Properties predicted by machine learning (not simulated directly)

We ran ML-r2SCAN on AuAlSeS in I2₁2₁2₁ (at T = 300 K) and found that its tunnelling percent of conductivity is 6.5.
We ran ML-r²SCAN+rVV10 on the cesium yttrium telluride CsYTe₂ in R-3m (at T = 300 K) and found that its tunnelling percent of conductivity is 2.9.
When Sr₆Lu₃Ta₂AsO₁₈ in P1 (at T = 300 K) is calculated with ML-r2SCAN, the tunnelling percent of conductivity is 22.0.
When the palladium scandium oxide Pd₂Sc₂O₇ in Fd-3m (at T = 300 K) is calculated with ML-r2SCAN, the tunnelling percent of conductivity is 4.7.
When Sc₆SO₁₂ in R-3 (at T = 300 K) is calculated with ML-r2SCAN, the tunnelling percent of conductivity is 11.4.
When CsNaSmTaO5 in P4/nmm (at 300 K) is calculated with ML-r2SCAN, the tunnelling percent of conductivity is 9.5.
We ran ML-r²SCAN+rVV10 on Li₂Ga₂Te₃S in C2 (at T = 300 K) and found that its tunnelling percent of conductivity is 1.0.
We ran ML-r2SCAN on Sr₇ZrCd₁₄C₂N₁₈ in P2₁ (at T = 300 K) and found that its tunnelling percent of conductivity is 25.9.
When KLiSmTaO₅ in P4/nmm (at T = 300 K) is calculated with ML-r2SCAN, the tunnelling percent of conductivity is 11.8.
We ran ML-r²SCAN+U on HfNiO4 in P1 (at 300 K) and found that its tunnelling percent of conductivity is 3.9.
We ran ML-r²SCAN+rVV10 on Ti3V2P4O18 in R-3 (at 300 K) and found that its tunnelling percent of conductivity is 13.2.
We ran ML-r2SCAN on the gadolinium silver oxide GdAgO₃ in P2₁/c (at T = 300 K) and found that its tunnelling percent of conductivity is 4.6.